Machine-learning estimates, not calculations

SiC, As_Si-V_Si pair, q = -1, 3C
functional: surrogate HSE06
long-range migration barrier: 4.1 eV

monoclinic HfO2, S on O's site next to interstitial Be
functional: ML-HSE06
remark: shallow levels aren't counted
+6/+4 ionization level above the VBM: 1.09 eV

sapphire (Al2O3), 1NN complex of the Cu_i defect with a single Ta atom replacing Al
functional: estimated HSE06
remark: shallow levels aren't counted
transition level below conduction band (+4/+3): 6.22 eV

monoclinic ZrO2 (P21/c), Cu on Zr's site next to Te on O's site
functional: estimated HSE06
remark: shallow levels aren't counted
-2/-3 level, VBM-referenced: 3.29 eV

zinc-blende SiGe (F-43m), boron substituting for silicon paired with substitutional strontium on the silicon sublattice, an ordered alloy
functional: estimated HSE06
binding energy for all-neutral constituents: 0.68 eV

wurtzite AlN, P on the N sublattice as a nearest neighbour of Sr at a site normally held by Al
functional: surrogate HSE06
E_B (neutral): 0.64 eV